Machine-learning estimates for possibly hypothetical materials (not first-principles results):

1. C15H15N3O3S (space group P-1, No. 2): ML-r2SCAN+rVV10 hole mass 10.2 mₑ
2. CaMn2(SeO3)4 (space group P1): ML-r2SCAN+U hole mass 7.2 mₑ
3. magnesium zinc oxide MgZn2O3 (space group Imm2, No. 44): ML-r2SCAN+rVV10 hole mass 1.83 mₑ
4. Na4H3PbBrF8 (space group R3m): ML-DFT-r2SCAN hole mass 6.0 mₑ